ML estimates for materials that may not exist (not first-principles results):

| crystal | space group | functional | remark | result |
|---|---|---|---|---|
| a-Ga$_{0.25}$Si$_{0.17}$Se$_{0.25}$S$_{0.33}$ | - | ML-r²SCAN+rVV10 | a learned potential made the glass | Young's modulus 31 GPa |
| Pb$_{15}$Ca$_3$Sr$_2$ | Pc, #7 | ML-PBEsol | - | intrinsic resistivity at 300 K 83 uOhm cm |